* Al0.1875Ga0.8125N/In0.3125Al0.5625Ga0.125N on Al0.6875Ga0.3125N(0001): ML-HSE06 + SOC (remark: this method failed a lab check) valence-band edge of the first layer above that of the second layer -0.2 eV
* Ti(0001)/Y2Si2O7(110) (thortveitite structure): ML-r2SCAN+rVV10 (remark: this method failed a lab check) work of separation 1.8 J/m2
* Ti2Ga3 deposited on AlSb(001): ML-r2SCAN with HSE06 band edges (remark: this method failed a lab check) E_c − E_F at the interface 1.0 eV
* Ni3Se2 (trinickel diselenide) (space group R32, rhombohedral): ML-r2SCAN predicted energy band gap 0.0 eV
* Ba7PbBe4Ti7O26 (space group Cm, monoclinic): ML-r2SCAN predicted energy band gap 2.6 eV
* V2ZnGeS4 (space group F-43m, cubic): ML-r2SCAN ε(0) 19
* ZnFe2SnC2O4F12 (space group C2/c, monoclinic): ML-HSE06 predicted energy band gap 4.5 eV
* SrRhBi2 (space group P4/nmm): ML-r2SCAN predicted energy band gap 0.0 eV
* MgIn2S4 (magnesium indium sulfide) (space group Cmc21, orthorhombic): ML-HSE06 predicted energy band gap 2.5 eV
* BPdS12O9 (space group Fd-3m, cubic): ML-r2SCAN+rVV10 formation energy per atom -0.8 eV atom⁻¹
* cubic MgSe2(110) deposited on cubic HfO2(111): ML-r2SCAN+rVV10 with HSE06 band edges valence-band edge of the film above that of the substrate 2.4 eV
* Ir (iridium) (space group Fm-3m, cubic), dilute Bi impurity: ML-r2SCAN solution energy relative to the elemental solute 3.0 eV
* CaMnZnP2 (space group P21/c, monoclinic): ML-r2SCAN ε(0) 17
* Rb2HfSbS4 (space group P2/m, monoclinic): ML-r2SCAN+rVV10 predicted energy band gap 0.0 eV
* CoAl(110)/GaN(11−20) (wurtzite structure): ML-r2SCAN+rVV10 with HSE06 band edges E_c − E_F at the interface 1.2 eV
* Sr2CaTe3 (space group Immm, orthorhombic), migration of the tellurium vacancy, ion charge: -2, path: the easiest: ML-r2SCAN on a learned potential's paths E_mig 1.8 eV
* bcc Nb(111) on top of monoclinic ZnV2O6(10-1): ML-r2SCAN+rVV10 with HSE06 band edges (remark: this method failed a lab check) E_c − E_F at the interface 0.5 eV
* NbTe3 (space group Cmcm, orthorhombic): ML-r2SCAN electrical resistivity at 300 K 64 μΩ-cm
* Mg2Cu3 (space group R-3m, rhombohedral): ML-HSE06+D3 predicted energy band gap 0.0 eV
* CsC7Bi3 (space group P-6, hexagonal): ML-r2SCAN+rVV10 predicted energy band gap 0.0 eV
* Ba2Ta2O7 (space group P42/mcm, tetragonal): ML-r2SCAN+rVV10 (remark: without LO-TO splitting) highest phonon wavenumber at q = 0 (without LO–TO splitting) 872 cm^-1
* amorphous Zn36Sn33In31 oxide: ML-r2SCAN+rVV10 (remark: a learned potential made the glass) density ρ 6.5 g/cm³
* Ti2Pd3 deposited on AlGaN2(0001): ML-r2SCAN with HSE06 band edges (remark: this method failed a lab check) E_c − E_F at the interface 1.3 eV
* (11-1)-oriented Co4NiHg4 surface (space group C2/m, monoclinic): ML-r2SCAN E_surf 0.7 J/m2
* largely disordered LaRe/amorphous HfO2: ML-r2SCAN (remark: a learned potential made the glass) unrelaxed W_sep 3.5 J/m2
* monolayer MoS2 supported on As(0001): ML-r2SCAN+rVV10 unrelaxed work of adhesion 0.3 J/m2
* junction between In0.1875Ga0.8125As and Si0.5625Ge0.4375, strained to Si0.34375Ge0.65625 (001): ML-HSE06 + SOC (remark: this method failed a lab check) conduction-band edge of the second layer above that of the first layer -0.1 eV
* a-Ta2O5–TiO2–GeO2 (35.1 mol% Ta2O5, 43.2 mol% TiO2, 21.6 mol% GeO2): ML-r2SCAN+rVV10 (remark: a learned potential made the glass) per-atom formation energy -2.9 eV atom⁻¹
* a-In2O3–HfO2–WO3 (65.3 mol% In2O3, 19.8 mol% HfO2, 14.9 mol% WO3): ML-r2SCAN+rVV10 (remark: a learned potential made the glass) per-atom formation energy -2.1 eV atom⁻¹
* junction between GaAs0.25Sb0.75 and MgSe0.75Te0.25, strained to InP (001): ML-HSE06 + SOC (remark: this method failed a lab check) valence-band edge of the first layer above that of the second layer 1.8 eV
* a-Ga14Si12Sb10Se64 (at.%): ML-r2SCAN+D3 (remark: a learned potential made the glass) ΔE_form -0.4 eV atom⁻¹
* monolayer HfSe2 supported on HfTe2: ML-r2SCAN+rVV10 with HSE06 band edges (remark: this method failed a lab check) E_c − E_F at the interface 0.3 eV